Approximate values: calculated results with some random noise added.

For the electron Schottky barrier of Zr3AlN(010) on a Sr2Nb2O7(010) substrate (remark: this method failed a lab check: a barrier's change between two metals on one substrate), approximate r2SCAN+rVV10 with HSE06 band edges yields about 0.0 eV.
Density functional theory with approximate r2SCAN+rVV10 with HSE06 band edges puts the electron Schottky barrier for Ti(0001) on a Zr3GeO8(101) substrate (remark: this method failed a lab check: a barrier's change between two metals on one substrate) at about 0.65 eV.
Approximate r2SCAN+rVV10 with HSE06 band edges predicts the electron Schottky barrier for Cu(001) on GeO2(0001) (quartz structure) to be about -0.1 eV.
Here the electron Schottky barrier for Zr2Se(010) on a KN3(100) substrate (remark: this method failed a lab check: a barrier's change between two metals on one substrate) is given by approximate r2SCAN+rVV10 with HSE06 band edges as about 1.52 eV.
The approximate r2SCAN with hybrid band edges number for the conduction-band offset (Sc0.9Ba0.1O1.45 minus GaN) of amorphous Sc0.9Ba0.1O1.45 on GaN (remark: a learned potential made the glass; this method failed a lab check: barrier for electrons) is 1.58 eV.
The table lists the approximate r2SCAN+rVV10 with HSE06 band edges electron Schottky barrier for ML GaS/Sb(0001) (remark: this method failed a lab check: a barrier's change between two contacts, against spectra) as 0.4 eV.
With the approximate r2SCAN+rVV10 with HSE06 band edges functional, the electron Schottky barrier for ML PbI2/Ni(111) (remark: this method failed a lab check: a barrier's change between two contacts, against spectra) works out to -0.14 eV.
In the case of a ScCu/AlN(000-1) Schottky contact (remark: this method failed its lab check), the electron Schottky barrier from approximate r2SCAN with HSE06 band edges is 2.4 eV.
The predicted electron Schottky barrier for a Cr3Si/Si(110) Schottky contact, with segregated Zn (remark: this method failed its lab check), using approximate r2SCAN with HSE06 band edges, is about 0.7 eV.
For reference, the approximate r2SCAN with hybrid band edges conduction-band offset (Lu0.8Ti0.2O1.6 minus Si) for Lu0.8Ti0.2O1.6/Si (remark: a learned potential made the glass; this method failed its lab check) is 1.3 eV.
For In(101) on a RbGeI3(110) substrate (remark: this method failed a lab check: a barrier's change between two metals on one substrate), the approximate r2SCAN+rVV10 with HSE06 band edges electron Schottky barrier is about 0.19 eV.
The entry for an Er3Si5/Si(111) Schottky contact, with segregated Y (remark: this method failed its lab check; 4f levels left out) records the approximate r2SCAN with HSE06 band edges electron Schottky barrier as about 0.24 eV.
Note on NbNi3 on AlN(0001) (remark: this method failed its lab check): electron Schottky barrier with approximate r2SCAN with HSE06 band edges is 2.7 eV.
The conduction-band offset (Si0.8Ge0.2O2 minus 4H-SiC) obtained with approximate r2SCAN with hybrid band edges for SixGe1−xO2 (x = 0.8)/4H-SiC (remark: a learned potential made the glass; this method failed a lab check: barrier for electrons) is about 2.06 eV.
Approximate r2SCAN with hybrid band edges conduction-band offset (Nb0.7Y0.3O2.2 minus InGaAs2) for amorphous Nb0.7Y0.3O2.2 on InGaAs2 (remark: a learned potential made the glass; this method failed its lab check): 2.1 eV.
Question: For monolayer MoS2 on ZrSiSe (remark: this method failed a lab check: a barrier's change between two contacts, against spectra), what is the electron Schottky barrier in approximate r2SCAN+rVV10 with HSE06 band edges? Answer: 0.99 eV.
Entry for P63/mmc Hf(0001) on I4mm BaSrTi2O6(100) [perovskite (110)] (remark: this method failed a lab check: a barrier's change between two metals on one substrate): approximate r2SCAN+rVV10 with HSE06 band edges electron Schottky barrier = about 0.4 eV.
